Values estimated by a neural network for real and hypothetical materials

With ML-r2SCAN, we obtain for PdBi₂/c-BN(001) an areal energy density of the interface of 5.05 J/m².

Calculations on HfO₂-B₂O₃-Nb₂O₅ glass (molar ratio 85.7:9.7:4.6) with ML-r2SCAN+rVV10 (remark: a learned potential made the glass) yield an elastic modulus (E) of 129 GPa.

Calculations on Ta(110)/Li₂SiO₃(100) with ML-r2SCAN+rVV10 with HSE06 band edges yield an n-type Schottky barrier height of 2.06 eV.

With ML-r2SCAN, we obtain for AgTi on amorphous HfO2 (remark: a learned potential made the glass; this method failed a lab check) an effective work function of 3.63 eV.

With ML-r2SCAN+rVV10, we obtain for hexagonal Li₃P(101̄0) on a B3 BeTe(110) substrate (remark: this method failed a lab check) a work of interfacial separation of 0.47 J/m².

Calculations on a lanthanum dopant on a calcium site in tetragonal CaCu₂GeS₄ (I4̄2m, #121) with ML-r2SCAN+rVV10 with HSE06 band edges (remark: further charges may be stable) yield a donor level (1+/0) above Ev of 1.92 eV.

With ML-r2SCAN, we obtain for tetragonal La₂₄Co₄Ni₃Sn₈Ru (I4/mmm, #139) a predicted Eg of 0.00 eV.

With ML-HSEsol, we obtain for Mn7BeIn16Br32 (C2/m) a predicted Eg of 2.31 eV.

Calculations on tetragonal Hf₂ZrSiO₈ (I4̄2m, #121) with ML-r2SCAN yield an optical permittivity ε_opt of 4.48.

Calculations on rhombohedral CaCeAlSiO₆ (R3, #146) with ML-r2SCAN+U and HSE06 yield a total (electronic + ionic) dielectric constant of 19.9.

With ML-r2SCAN, we obtain for tetragonal SrRhIrAl (I4̄m2, #119) a bulk modulus K of 91 GPa.

With ML-r2SCAN+rVV10, we obtain for monoclinic Ni₂Po₉ (C2/c, #15) (remark: without LO-TO splitting) a top zone-centre optical mode of 177 1/cm.

With ML-PBEsol, we obtain for orthorhombic Hf₁₅Fe₁₂Ru₄Rh₂ (Imma, #74) a predicted Eg of 0.00 eV.

Calculations on amorphous SiO2/HfO2 with an oxide layer of 75% Y and 25% Eu with ML-r2SCAN (remark: a learned potential made the glass; this method failed a lab check; the HfO2 is largely crystalline) yield a Vth shift of -0.406 V.

Calculations on SiO₂-HfO₂-P₂O₅-TiO₂ glass (molar ratio 48.9:25:8.7:17.4) with ML-r2SCAN (remark: a learned potential made the glass) yield an ε(0) of 7.49.

Calculations on triclinic C₁₈H₁₆N₂O₂ (P1̄, #2) with ML-r2SCAN+rVV10 yield an electron effective mass of 4.8 m₀.

Calculations on In(ClO3)3 (R-3c) with ML-HSE06 yield a predicted Eg of 5.71 eV.

Calculations on Lu₅Si₃/Si(111) with ML-r2SCAN with HSE06 band edges (remark: this method failed a lab check) yield an n-type Schottky barrier height of 0.24 eV.

With ML-r2SCAN+rVV10, we obtain for monolayer ZrNCl on Pt(111) an ideal work of separation (unrelaxed) of 0.40 J/m².

Calculations on V_F migration in hexagonal Sr₅(PO₄)₃F (P6₃/m, #176) (ion charge: -1, path: the easiest) with ML-HSE06 on a learned potential's paths yield an E_mig of 0.45 eV.

With ML-r2SCAN, we obtain for the (0001) surface of YPt5Sb (R-3) a surface energy γ of 1.11 J/m².

Calculations on body-centered cubic Ta(110) on a hexagonal Ba₄Ta₂O₉(0001) substrate with ML-r2SCAN+rVV10 (remark: this method failed a lab check) yield a work of interfacial separation of 0.69 J/m².

With ML-r2SCAN+rVV10, we obtain for cubic VN(100) on an orthorhombic BaAg₂(121) substrate, coincidence cell 4 (remark: this method failed a lab check) a work of interfacial separation of 1.13 J/m².

With ML-HSE06, we obtain for the (111) facet of triclinic B₈H₁₁TiO₇ (P1̄, #2) (from the bulk band edges) an ionization potential (IP) of 5.13 eV.